Machine-learning estimates, not calculations

## tetragonal SrO$_{2}$ (001) deposited on trigonal Hf$_{2}$N$_{2}$S (01$\bar{1}$1)
ML-predicted r²SCAN+rVV10 results
ideal work of separation: 0.92 J m⁻²

## Fm-3m BaSe(100) on P213 RuGe(100)
ML-predicted r²SCAN+rVV10 results
ideal work of separation: 1.5 J m⁻²

## cubic LaB$_{6}$ (111) deposited on B20 PdGa (111)
ML-predicted r²SCAN+rVV10 results
ideal work of separation: 1.95 J m⁻²

## cubic HfRu (100) deposited on cubic PbS (100)
ML-predicted r²SCAN+rVV10 results
remark: this method failed a lab check: work of separation
ideal work of separation: 2.63 J m⁻²

## Fd-3m ZrW2(110) on Im-3m Nb(110)
ML-predicted r²SCAN+rVV10 results
ideal work of separation: 4.58 J m⁻²

## hexagonal AuSn (10$\bar{1}$1) deposited on cubic Li$_{2}$AgSb (100)
ML-predicted r²SCAN+rVV10 results
remark: this method failed a lab check: work of separation
ideal work of separation: 1.34 J m⁻²

## cubic CsH (110) deposited on cubic ErAuSn (110)
ML-predicted r²SCAN+rVV10 results
ideal work of separation: 1.17 J m⁻²

## P21/m Ta2Se3(10-1) on Fm-3m YN(100)
ML-predicted r²SCAN+rVV10 results
remark: this method failed a lab check: work of separation
ideal work of separation: 0.8 J m⁻²

## K (110)–Mo-terminated rhombohedral MoB2-type MoB$_{2}$ (0001) interface
ML-predicted r²SCAN+rVV10 results
remark: this method has passed no lab check, and failed one on pairs that react
ideal work of separation: 1.09 J m⁻²

## L21 Co$_{2}$MnGe (100) deposited on rhombohedral Zr$_{3}$O (10$\bar{1}$1)
ML-predicted r²SCAN+rVV10 results
ideal work of separation: 4.39 J m⁻²

## I4/mmm Sr2TiO4(001) on P63mc InN(10-10)
ML-predicted r²SCAN+rVV10 results
ideal work of separation: 1.09 J m⁻²

## I4/mmm NbPd3(101) on Fm-3m Ar(100)
ML-predicted r²SCAN+rVV10 results
remark: this method failed a lab check: work of separation
ideal work of separation: 0.29 J m⁻²

## Zr (0001)–MnP-type IrSi (011) interface
ML-predicted r²SCAN+rVV10 results
remark: this method has passed no lab check, and failed one on pairs that react
ideal work of separation: 4.42 J m⁻²

## Fm-3m Cu(110) on Pm-3m LuMg(100)
ML-predicted r²SCAN+rVV10 results
ideal work of separation: 3.72 J m⁻²

## cubic YIr$_{2}$ (100) deposited on tetragonal WO$_{3}$ (001)
ML-predicted r²SCAN+rVV10 results
remark: this method failed a lab check: work of separation
ideal work of separation: 2.76 J m⁻²

## cubic ZrB$_{12}$ (100) deposited on hexagonal Nb$_{2}$AlC (0001)
ML-predicted r²SCAN+rVV10 results
ideal work of separation: 4.88 J m⁻²

## orthorhombic Cu$_{2}$SnTe$_{3}$ (121) deposited on orthorhombic NiSi (111)
ML-predicted r²SCAN+rVV10 results
ideal work of separation: 1.78 J m⁻²

## orthorhombic Mo$_{2}$C (101) deposited on rhombohedral RbHoS$_{2}$ (0001)
ML-predicted r²SCAN+rVV10 results
remark: this method failed a lab check: work of separation
ideal work of separation: 0.5 J m⁻²

## CsCl-type NdCd (110) deposited on CsCl-type TmTl (111)
ML-predicted r²SCAN+rVV10 results
ideal work of separation: 1.81 J m⁻²

## P4/nmm AgLaOS(102) on I41/a BaMoO4(001)
ML-predicted r²SCAN+rVV10 results
ideal work of separation: 0.71 J m⁻²

## CsCl-type HoHg (110) deposited on hexagonal Ti (10$\bar{1}$1)
ML-predicted r²SCAN+rVV10 results
ideal work of separation: 2.92 J m⁻²

## cubic ScS (100) deposited on orthorhombic Ir$_{2}$Si (001)
ML-predicted r²SCAN+rVV10 results
ideal work of separation: 2.34 J m⁻²

## monoclinic NbTe$_{2}$ (10$\bar{1}$) deposited on tetragonal ZrSiSe (001)
ML-predicted r²SCAN+rVV10 results
ideal work of separation: 0.28 J m⁻²

## Fd-3m YNi2(100) on Pm-3m HfIr3(100)
ML-predicted r²SCAN+rVV10 results
ideal work of separation: 4.5 J m⁻²

## TiAl (101)–X2 oxyorthosilicate-type Y$_{2}$SiO$_{5}$ ($\bar{1}$11) interface
ML-predicted r²SCAN+rVV10 results
remark: this method failed a lab check: a work of adhesion's change between two substrates
ideal work of separation: 1.47 J m⁻²

## β′-TaRu (111) deposited on cubic ScPd$_{3}$ (110)
ML-predicted r²SCAN+rVV10 results
ideal work of separation: 4.71 J m⁻²

## trigonal HfTe$_{2}$ (0001) deposited on trigonal CaIr$_{2}$P$_{2}$ (0001)
ML-predicted r²SCAN+rVV10 results
remark: this method failed a lab check: work of separation
ideal work of separation: 0.92 J m⁻²

## P4/nmm ZrS(001) on P63/mmc GaS(0001)
ML-predicted r²SCAN+rVV10 results
remark: this method failed a lab check: work of separation
ideal work of separation: 0.36 J m⁻²

## P-3m1 Ti2O(10-10) on P212121 KAs(001)
ML-predicted r²SCAN+rVV10 results
remark: this method failed a lab check: work of separation
ideal work of separation: 2.07 J m⁻²

## R-3m Bi3Se4(0001) on I4/mmm TiGa3(101)
ML-predicted r²SCAN+rVV10 results
ideal work of separation: 1.55 J m⁻²

## Os (0001)–rock salt-type NbC (110) interface
ML-predicted r²SCAN+rVV10 results
remark: this method has passed no lab check, and failed one on pairs that react
ideal work of separation: 5.02 J m⁻²

## tetragonal Mo$_{5}$Si$_{3}$ (101) deposited on orthorhombic W$_{2}$C (010)
ML-predicted r²SCAN+rVV10 results
ideal work of separation: 5.58 J m⁻²